Estimated by a model fitted to DFT

Task: estimate the ML-r2SCAN+rVV10 result for a rhombohedral HgIn(10-14)/orthorhombic W2C(101) stack.
Answer: ideal work of separation (W_sep) 2.79 J/m2